{"compound": "Fe₆TeO₁₂", "space_group": "R3̄", "method": "ML-r²SCAN", "estimated band gap [eV]": 1.63}